Estimates, from a fitted model

Columns: ML-estimated energy gap [eV]; ML-estimated formation enthalpy [eV/atom]; ML-estimated coefficient of thermal conductivity [W m⁻¹ K⁻¹]
Ba3Te3ClO8 3.7 -2.2 1.2
CsNbP2S6 2.0 -0.79 1.1
KPbF3 4.8 -2.6 1.1
Rb2ZrCl3.97F0.03Br2 3.8 -2.1 0.63
HoOBiSe2 0.77 -1.7 1.4
Li2Si2H4W2O13 4.5 -2.2 2.2
Ca3Ti3Co2Se2S9 0.78 -1.5 1.2
Cl6CsRb2V 2.5 -2.0 0.72
CdAsSe 1.1 -0.38 1.9
Cd3Te2Cl2 2.6 -0.8 0.64
Sr8.007Sn0.04Ge2.003Bi7.949Se24 0.71 -1.1 0.47
KYSe2 3.3 -2.0 3.2
Cs2Cd0.65Hg5.35S7 1.7 -0.57 0.46
Al3As1.4P1.6 2.2 -0.72 29
Fe2Mn5O16Zn3 1.4 -1.8 3.7
Er0.95Tm0.05Ni0.96Sb 0.16 -1.0 3.1
Ho2CuSe2S2O14 3.4 -2.0 2.2
K5Y3PdSe8 1.7 -1.7 1.2
Al2FeS3.95Te0.05 1.9 -1.1 2.6
Li2Zn(SiSe3)2 3.2 -0.9 1.7
InRbO2 (Pmn21) 3.4 -1.8 4.1
K10NiTe3F6 2.7 -2.2 1.2
Bi2SrMnO6 1.5 -1.9 1.4
F0.1H1.9 12.8 -0.05 3.3